Rough figures, taken from calculations and perturbed at random

## gallium nitride, pair made of a substitutional In impurity at the Ga site and a N vacancy
approximate HSE06 results
transition level ε(2+/+) measured from the VBM: -0.1 eV

## bixbyite In2O3 (space group Ia-3), Hf on In's site next to Mo on In's site
approximate HSE06 results
transition level ε(3+/2+) measured down from the CBM: 0.93 eV

## silicon, divacancy (V2)
approximate HSE06 results
pairing energy for (V_Si-V_Si)^{-} from V_Si^{-} + V_Si^{0} (energy cost of separating the pair): 2.44 eV

## aluminum nitride, pair made of a substitutional C impurity at the N site and a substitutional Zn impurity at the Al site
approximate HSE06 results
remark: C_N–Zn_Al(+4) can rearrange into a lower defect; C_N–Zn_Al(+4) may not be converged; C_N–Zn_Al(+3) has rearranged away from the named sites
transition level ε(4+/3+) measured from the VBM: 0.38 eV

## HfSiO4 (space group I41/amd), Au migration by the interstitial mechanism, zircon-type, charge -1
approximate r²SCAN results
E_mig along [0 0 1]: 0.23 eV

## disilicon dinitride oxide (space group Cmc21, No. 36), pair made of antisite N on the O sublattice and an O vacancy
approximate HSE06 results
transition level ε(+/0) measured from the VBM: 2.27 eV

## diamond (carbon), pair made of As on a lattice site and a native C interstitial
approximate HSE06 results
donor ionization energy (+/0): 4.37 eV

## monoclinic ZrO2 (space group P21/c), Al on Zr's site next to Ga on Zr's site
approximate HSE06 results
pairing energy for (Al_Zr-Ga_Zr)^{0} from Al_Zr^{0} + Ga_Zr^{0} (energy cost of separating the pair): 2.11 eV

## beta-silicon nitride, pair made of a substitutional P impurity at the Si site and a Si vacancy
approximate HSE06 results
remark: P_Si–v_Si(-5) may not be converged; P_Si–v_Si can rearrange into a lower defect
transition level ε(3-/5-) measured from the VBM: 5.95 eV

## cadmium telluride, migration of the Cl_Te–V_Te pair, q=+1
approximate r²SCAN results
remark: The lowest form's or the saddle's largest moves, in the smaller cell and then in HSE06, add up to over 0.8 Å, so HSE06's value is less sure
energy barrier for three-dimensional migration: 1.82 eV

## magnesium oxide, Al hopping between interstitial positions, q=+1
approximate r²SCAN results
energy barrier for three-dimensional migration: 1.82 eV

## rutile tin dioxide, pair made of a substitutional Ta impurity at the Sn site and a substitutional Zn impurity at the Sn site
approximate HSE06 results
pairing energy for n-type limit, EF = Ec (energy cost of separating the pair): 1.39 eV